Values estimated by a neural network for materials that may not exist:

We ran ML-r2SCAN with hybrid band edges on amorphous Al2Ca2O5 on a MoS2 monolayer substrate (remark: a learned potential made the glass; this method failed a lab check) and found that its electron barrier is 3.32 eV.
We ran ML-HSE06 on LuAl12Cu2H9O24 (P-6m2, #187) and found that its predicted band gap is 4.04 eV.
When ordered PtIn0.5Al0.5 (P4/mmm, #123) is calculated with ML-r2SCAN, the predicted band gap is 0.00 eV.
When intermetallic V3W3Cr (P-1, #2) is calculated with ML-r2SCAN, the plasma frequency is 4.83 eV.
We ran ML-r2SCAN+rVV10 on the S–Te exchange defect in CuAg3TeS3 (R3m, #160) (charge: 0) and found that its energy to exchange two nearby atoms is 0.05 eV.
When a neutral oxygen monovacancy in BaNi3(BO3)2F2 (P-1, #2) (O-rich) is calculated with ML-r2SCAN, the defect formation energy is 5.55 eV.
When magnesium gallium tungsten oxide (MgGaWO5) (C2/c, #15) is calculated with ML-HSE06, the electronic permittivity is 4.40.
We ran ML-r2SCAN on the (110) Mg2Be2GeSe4S surface (Pna21, #33) (from the bulk band edges) and found that its ionization energy is 5.56 eV.
We ran ML-r2SCAN on intermetallic Mn3Ca (Pm-3m, #221) and found that its mean linear thermal expansion at 300 K is 18.2 ppm/K.
We ran ML-r2SCAN on Ca13Ga2 (P-1) and found that its plasma frequency is 2.03 eV.
When ScMnSb3Au2 (P-4m2, #115) is calculated with ML-r2SCAN, the predicted band gap is 0.00 eV.
We ran an ML model of a dielectric-dependent hybrid with spin–orbit coupling on a β-AlIn0.5Ga0.5O3/β-AlGaO3 heterostructure, pseudomorphic on β-Ga2O3(001) (remark: this method failed a lab check) and found that its hole barrier from the first layer into the second is 0.17 eV.